Calculated results with some random noise added

## monoclinic HfO2 (P21/c), fluorine on the oxygen site
approximate HSE06 results
thermodynamic +1/0 level above the valence band: 5.24 eV

## Hf0.5Zr0.5O2 in hafnia's polar orthorhombic form, with Hf and Zr in alternate (001) planes, nearest-neighbour configuration of the Ta-on-Hf substitution and the La_Hf substitutional defect
approximate HSE06 results
complex binding energy, La_Hf(-1) + Ta_Hf(+1) → La_Hf–Ta_Hf(0): 0.1 eV

## B1 MgO, first-neighbour pair formed by a single H interstitial and Li on the Mg sublattice
approximate HSE06 results
fixed-charge binding energy (q = 0): 1.43 eV

## h-BN (P63/mmc), Al on B's site next to Al on B's site
approximate HSE06 results
defect-pair binding energy for Al_B(0) + Al_B(0) + h⁺ → Al_B–Al_B(+1): 0.82 eV